Surrogate-model predictions

At the ML-estimated r²SCAN+rVV10 level, I4/mmm Ba2ZnN2(101) on Pnma BaH2(001) shows a W_sep of 1.22 J/m².

At the ML-estimated r²SCAN+rVV10 level, I4/mmm Ca2ZnN2(001) on Im-3 IrP3(100) shows a W_sep of 1.59 J/m².

According to ML-estimated r²SCAN+rVV10, Imm2 Cu2GeTe3(010) on R-3m Bi2Se3(0001) (remark: this method failed a lab check: work of separation) has a W_sep of 0.24 J/m².

According to ML-estimated r²SCAN+rVV10, the Bi (0001)/PdSi (111) interface (remark: this method has passed no lab check, and failed one on pairs that react) has a W_sep of 1 J/m².

At the ML-estimated r²SCAN+rVV10 level, cubic SrPd₂ (111) grown on cubic Na₂Se (110) (remark: this method failed a lab check: work of separation) shows a W_sep of 0.87 J/m².

At the ML-estimated r²SCAN+rVV10 level, P63/mmc RhTe(10-11) on Cmcm La3TaO7(001) (remark: this method failed a lab check: work of separation) shows a W_sep of 1.2 J/m².

At the ML-estimated r²SCAN+rVV10 level, rhombohedral AgScO₂ (0001) grown on orthorhombic LaScO₃ (001) shows a W_sep of 1.13 J/m².

According to ML-estimated r²SCAN+rVV10, C15 ZrW₂ (110) grown on γ-AgI (110) (remark: this method failed a lab check: work of separation) has a W_sep of 1.98 J/m².

According to ML-estimated r²SCAN+rVV10, hexagonal WN (0001) grown on bcc Li (111) has a W_sep of 4.85 J/m².

At the ML-estimated r²SCAN+rVV10 level, C15 NdMg₂ (111) grown on tetragonal WB (001) shows a W_sep of 3.09 J/m².

According to ML-estimated r²SCAN+rVV10, C40 NbGe₂ (101̄0) grown on monoclinic Ba₃P₁₄ (010) (remark: this method failed a lab check: work of separation) has a W_sep of 1.29 J/m².

According to ML-estimated r²SCAN+rVV10, tetragonal BaMoO₄ (101) grown on chalcopyrite CuAlTe₂ (110) has a W_sep of 0.29 J/m².

According to ML-estimated r²SCAN+rVV10, zircon-type ZrSiO₄ (110) grown on trigonal BaSb₂O₆ (112̄0) has a W_sep of 1.34 J/m².

According to ML-estimated r²SCAN+rVV10, δ-NbN (100) grown on cubic HfRu (110) has a W_sep of 3.29 J/m².

At the ML-estimated r²SCAN+rVV10 level, P6/mmm ScB2(10-11) on P63/mcm Ti5Si3(10-10) shows a W_sep of 3.66 J/m².

At the ML-estimated r²SCAN+rVV10 level, I-42d AgAlTe2(110) on R-3c IrF3(10-14) shows a W_sep of 2.08 J/m².

At the ML-estimated r²SCAN+rVV10 level, Pnma LaScO3(100) on P21/c Ca3WO6(010) shows a W_sep of 2.72 J/m².

According to ML-estimated r²SCAN+rVV10, Im-3m W(100) on P63/mmc LiO(0001) (remark: this method failed a lab check: work of separation) has a W_sep of 6.41 J/m².

At the ML-estimated r²SCAN+rVV10 level, rhombohedral Ba₂NF (101̄4) grown on cubic NaCl (110) shows a W_sep of 0.51 J/m².

At the ML-estimated r²SCAN+rVV10 level, P-4m2 Si3Ge(110) [diamond structure (100)] on Pnma SrSnO3(010) shows a W_sep of 2.72 J/m².

According to ML-estimated r²SCAN+rVV10, Pm-3m FeRh(100) on I4/mcm Mo5Ge3(110) has a W_sep of 4.15 J/m².

According to ML-estimated r²SCAN+rVV10, β-Ta₂N (101̄0) grown on monoclinic Ta₂Te₃ (201̄) has a W_sep of 1.51 J/m².

At the ML-estimated r²SCAN+rVV10 level, hexagonal Sc₂O₂S (0001) grown on InSe (0001) [P6̄m2] shows a W_sep of 0.23 J/m².

At the ML-estimated r²SCAN+rVV10 level, P63/mmc Ru(0001) on P63/mcm Sc5Ge3(10-10) shows a W_sep of 4.17 J/m².

According to ML-estimated r²SCAN+rVV10, tetragonal MnGa (001) grown on tetragonal Nb₄N₅ (100) has a W_sep of 2.95 J/m².

At the ML-estimated r²SCAN+rVV10 level, bcc W (111) grown on β-Ta₂N (0001) shows a W_sep of 5.4 J/m².

According to ML-estimated r²SCAN+rVV10, the Al (001)/Sc-ended ScB₂ (112̄1) interface (remark: this method has passed no lab check, and failed one on pairs that react) has a W_sep of 2.09 J/m².

At the ML-estimated r²SCAN+rVV10 level, fcc Th (110) grown on monoclinic MgWO₄ (110) (remark: this method failed a lab check: work of separation) shows a W_sep of 2.83 J/m².

At the ML-estimated r²SCAN+rVV10 level, B2 PrMg (110) grown on cubic LaZn (110) shows a W_sep of 1.9 J/m².

According to ML-estimated r²SCAN+rVV10, β′-TaRu (101) grown on monoclinic Zn₂V₂O₇ (110) (remark: this method failed a lab check: work of separation) has a W_sep of 2.46 J/m².

At the ML-estimated r²SCAN+rVV10 level, orthorhombic YGe (010) grown on cubic LaSe (100) shows a W_sep of 1.15 J/m².

At the ML-estimated r²SCAN+rVV10 level, cubic HfN (100) grown on monoclinic Ag₂SiS₃ (001) (remark: this method failed a lab check: work of separation) shows a W_sep of 1.18 J/m².